Estimated by a model fitted to DFT

| compound | method | remark | work of separation W<sub>sep</sub> [J/m^2] |
|---|---|---|---|
| Ti<sub>3</sub>AlC (100)/Ta<sub>2</sub>GaC (0001) | surrogate r2SCAN+rVV10 | - | 4.5 |
| Li (100)/hexagonal C (0001) | surrogate r2SCAN+rVV10 | - | 0.75 |
| Fm-3m DyH2(110) on P4/nmm TaMoN(001) | surrogate r2SCAN+rVV10 | - | 1.69 |
| NbSe<sub>3</sub> (001)/Al (100) | surrogate r2SCAN+rVV10 | - | 0.9 |
| Pm-3m TbHg(100) on Pnma BaCO3(101) | surrogate r2SCAN+rVV10 | this method failed a lab check: work of separation | 1.11 |
| fcc Co (111)/tetragonal HfO<sub>2</sub> (001) | surrogate r2SCAN+rVV10 | this method failed a lab check: work of separation | 1.42 |
| Rh (001)/α-silicon nitride-structured Si<sub>3</sub>N<sub>4</sub> (0001) | surrogate r2SCAN+rVV10 | this method failed its lab check | 2.57 |
| MoP (0001)/NbP (001) | surrogate r2SCAN+rVV10 | - | 4.81 |
| YIr<sub>2</sub> (111)/Sr<sub>3</sub>P<sub>2</sub>O<sub>8</sub> (0001) | surrogate r2SCAN+rVV10 | this method failed a lab check: work of separation | 1.82 |
| LiO (0001)/CuGaSe<sub>2</sub> (101) | surrogate r2SCAN+rVV10 | - | 0.6 |
| Pm-3m MgAu(111) on I4/mmm OsAl2(001) | surrogate r2SCAN+rVV10 | this method failed a lab check: work of separation | 2.51 |
| Ru (10-11)/BaSiO<sub>3</sub> (001) | surrogate r2SCAN+rVV10 | this method failed a lab check: work of separation | 0.92 |